Estimates, from a fitted model

Columns: ML-estimated shear modulus G [GPa]; ML-estimated melting point [K]; ML-estimated bulk modulus K [GPa]; ML-estimated formation energy [eV per atom]; ML-estimated thermal conductivity [W/(m K)]
Cl3Eu0.05Nd0.95O12, 14.7 518 35 -0.70 1.7
ScNb₂, 28.1 1893 120 -0.03 17
Y₃CoC₃, 64 1921 120 -0.54 3.7
ZnO0.95S0.05, 43.4 2009 140 -1.79 17
Ti₀.₈₈₅Ga₀.₀₀₂₂Cr₀.₁₀₉₈O₀.₀₀₁₈ (space group Im3̄m), 37.8 1584 110 0.00 10
Ga₀.₃₃₆In₀.₅₀₄Te, 15.0 882 27 -0.43 0.76
NbTiCu (space group Im3̄m), 51 1456 140 -0.07 22
InSb₀.₉₈Ge₀.₀₂, 21.5 773 47 -0.14 9